{"compound": "K2Cr3O9(TeO3)", "space_group": "P31c", "system": "at 300 K", "method": "ML-r2SCAN meta-GGA", "median speed (heat carriers) [km/s]": 1.7}
{"compound": "tetragonal Hf4Nb2Ge3N9", "space_group": "P-4m2", "method": "ML-r2SCAN meta-GGA", "least unscreened plasma energy over polarisations [eV]": 1.1}
{"compound": "triclinic Mn3Cr(TaO4)4", "space_group": "P1", "method": "ML-r2SCAN+U", "net magnetic moment [μB per atom]": 0.40}
{"compound": "orthorhombic Sc5Sb4Se", "space_group": "Immm", "method": "ML-r2SCAN meta-GGA", "sunlight absorbed by an opaque piece [%]": 58}
{"compound": "tetragonal AgIn5Se8", "space_group": "P-42m", "method": "ML-r2SCAN+rVV10 shifted to the HSE06 gap", "refractive index at long wavelengths": 2.7}
{"compound": "rhombohedral TaV2Mo2", "space_group": "R-3m", "method": "ML-r2SCAN meta-GGA", "least unscreened plasma energy over polarisations [eV]": 4.9}
{"compound": "rhombohedral CsAl2(BO3)Cl2", "space_group": "R32", "method": "ML-r2SCAN meta-GGA", "largest shear thickness coupling k2 [%]": 0}
{"compound": "cubic IrPdAs", "space_group": "F-43m", "method": "ML-r2SCAN meta-GGA", "permittivity at 633 nm (ε1)": -3}
{"compound": "LaTe(100)/NaHoS2(10-14)", "method": "ML-r2SCAN+rVV10", "shortest distance across [Å]": 3.0}
{"compound": "Na2Te(111) contacted by Cd(0001)", "method": "ML-r2SCAN+rVV10 with HSE06 band edges", "remark": "this method failed a lab check", "hole barrier [eV]": 1.7}
{"compound": "orthorhombic La6Mg5Zr2MnB10", "space_group": "Pnma", "method": "ML-revTPSS", "density [g/cm³]": 4.9}
{"compound": "La4NNi3", "space_group": "Cmmm", "method": "ML-r2SCAN meta-GGA", "absorption of a small sphere in water (400 to 700 nm) [μm²/μm³]": 18}
{"compound": "rhombohedral YLaNi10", "space_group": "R3m", "method": "ML-r2SCAN meta-GGA", "least unscreened plasma energy over polarisations [eV]": 2.9}
{"compound": "TiSb2 on an AlGaN2(0001) substrate", "method": "ML-r2SCAN with HSE06 band edges", "remark": "this method failed a lab check", "hole barrier [eV]": 3.1}
{"compound": "monoclinic InSc4S4", "space_group": "C2/m", "method": "ML-r2SCAN meta-GGA", "universal anisotropy index": 0.8}
{"compound": "R-3 ZnGeO3(0001) on R-3m ScAlCO(01-12)", "method": "ML-r2SCAN+rVV10 with HSE06 band edges", "conduction offset (film less substrate) [eV]": -1.0}
{"compound": "cubic PdP", "space_group": "Fm-3m", "method": "ML-r2SCAN+rVV10", "density [g/cm³]": 7.1}
{"compound": "Ca2Ir3ZnSn4", "space_group": "P-4m2", "method": "ML-r2SCAN meta-GGA", "remark": "probably metallic, and in good metals electrons carry most of the heat", "minimum lattice thermal conductivity [W/(m K)]": 0.46}
{"compound": "tetragonal CaPt2Sb2", "space_group": "P4/nmm", "method": "ML-r2SCAN meta-GGA", "least unscreened plasma energy over polarisations [eV]": 3.5}
{"compound": "orthorhombic TiSbO4", "space_group": "P2_12_12", "method": "ML-r2SCAN meta-GGA", "density [g/cm³]": 5.4}
{"compound": "Sc2NiPd2PtRh8", "space_group": "Cmcm", "method": "ML-r2SCAN meta-GGA", "interband ε2 (1.25 eV)": 51}
{"compound": "X1-Lu2SiO5", "method": "ML-r2SCAN + spin-orbit coupling", "valence spin splitting [meV]": 0.0}
{"compound": "tetragonal AuRuIr6", "space_group": "P4/mmm", "method": "ML-r2SCAN meta-GGA", "interband ε2 (1.5 eV)": 55}
{"compound": "monoclinic La2ScNi6Sb3", "space_group": "C2", "method": "ML-r2SCAN meta-GGA", "cohesive energy with spin-orbit coupling [eV/atom]": 4.5}